Compound & Space group & System & Theory & Remark & Result \\
\hline
Fe4Ge3W6S6O45 & C2/c & (20-1) surface, from the bulk band edges & ML-HSE06 & - & valence band maximum below the vacuum level 7.00 eV \\
Ca3TiPO7 & Cmc21 & - & ML-r²SCAN & - & bulk modulus K 108 GPa \\
Mg3(AsO4)2 & I-4 & - & ML-r²SCAN & - & εs 6.9 \\
Ta2(CN2)N2 & P-3m1, no. 164 & at 300 K & ML-r²SCAN & - & lattice thermal conductivity κ_pure of isotopically pure material 5.5 W/m-K \\
amorphous Ta29As24S25Si22 & - & - & ML-r²SCAN & a learned potential made the glass & static k value 16.4 \\
P & Cmce, no. 64 & C at a substitutional site & ML-r2SCAN+rVV10 with HSE06 band edges & further charges may be stable & acceptor ionization energy (−/0) 0.02 eV \\
HfS2 & P63/mmc & Au on S's site & ML-r2SCAN+rVV10 with HSE06 band edges & further charges may be stable & E(0/+) - E_VBM 1.26 eV \\
CaPt2TaSi & P4/nmm & - & ML-r²SCAN & - & formation energy -0.90 eV/atom \\
Ga (010) on top of NbB (111) & - & - & ML-r2SCAN+rVV10 & this method failed a lab check & work of separation 2.85 J m-2 \\
BaPtIr & P2_13, no. 198 & (111)-oriented surface & ML-r²SCAN & - & E_vac − EF 2.90 eV \\
Be2Te7Cl6 & Pnnm, no. 58 & S substitutional on Cl & ML-HSE06 & further charges may be stable & acceptor ionization energy (−/0) 0.49 eV \\
Al(VO3)3 & P6_3, no. 173 & at 300 K & ML-r²SCAN & - & lattice thermal conductivity κ_pure of isotopically pure material 1.69 W/m-K \\
AlAs0.6875Sb0.3125/Al0.5625Ga0.4375As on GaAs(110) & - & - & ML-HSE06+SOC & this method failed a lab check & valence band offset of AlAs0.6875Sb0.3125 with respect to Al0.5625Ga0.4375As 0.39 eV \\
BiNi2O5 & Pbam & - & ML-HSE06 & - & optical dielectric constant 7.12 \\
Mn4AlSiC2 & P-6m2, no. 187 & C–Mn antisite pair, charge: 0 & ML-r²SCAN & - & site-exchange energy for two neighboring atoms 4.38 eV \\
La2Co3Si5 & Ibam & - & ML-r²SCAN & without LO-TO splitting & highest-frequency Γ mode without LO–TO splitting 371 1/cm \\
La3Ni2PdSn3 & P-62m, no. 189 & - & ML-r²SCAN & - & G-modulus 42.4 GPa \\
AgCdCr4Se8 & F-43m, no. 216 & (111)-oriented surface & ML-r²SCAN & - & surface formation energy 0.64 J m-2 \\
C14H26MnO20S2 & P-1, no. 2 & - & ML-r2SCAN+U+rVV10 & - & formation energy -0.82 eV/atom \\
HfSi4Mo2N9 & P-6m2, no. 187 & - & ML-r²SCAN & - & bulk modulus K 111 GPa \\
amorphous Si51N22Al13B14 oxynitride with 44% N & - & - & ML-r2SCAN with HSE06's shift & a learned potential made the glass; this method failed a lab check & predicted Tauc gap 4.85 eV \\
amorphous SiO2/HfO2 with a mixed-oxide dipole layer (50% La, 50% Zr, 10.9×10¹⁴ cations/cm²) & - & - & ML-r²SCAN & a learned potential made the glass; this method failed a lab check; the HfO2 is largely crystalline & Vt shift -0.400 V \\
GeSiTeSe glass (atomic ratio Ge:Si:Te:Se = 41:11:32:16) & - & - & an ML model of a learned potential & - & specific mass 4.75 g/cm3 \\
Ag2NiGa7 & P-4m2 & - & ML-r²SCAN & - & ωp 6.39 eV \\
Sn3CoPd2 & P4/mmm, no. 123 & - & ML-r²SCAN & - & G-modulus 34.5 GPa \\
TaB2 (10-12)/HfS2 (0001) interface & - & - & ML-r2SCAN+rVV10 with HSE06 band edges & this method failed a lab check & n-type Schottky barrier height 0.24 eV \\
Zr2TiGeO8 & I-4, no. 82 & - & ML-r2SCAN+rVV10 & - & formation energy -3.22 eV/atom \\
ZnTaN2 & Cmcm & (111) surface & ML-r²SCAN & - & surface formation energy 1.03 J m-2 \\
CoCu2Ge2 & I4/mmm, no. 139 & (101)-oriented surface & ML-r²SCAN & - & surface formation energy 1.11 J m-2 \\
ordered Sr0.5Ca0.5P & P-62m, no. 189 & interstitial H, in the growth that favours it most & ML-r2SCAN+rVV10 with HSE06 band edges & further charges may be stable & formation energy with the Fermi level at midgap 0.65 eV \\
Ca2CuS3 & Immm, no. 71 & - & ML-r²SCAN & - & predicted band gap Eg 0.00 eV \\
Ir (001) on top of LiYF4 (101) & - & - & ML-r2SCAN+rVV10 & this method failed a lab check & work of separation 0.56 J m-2 \\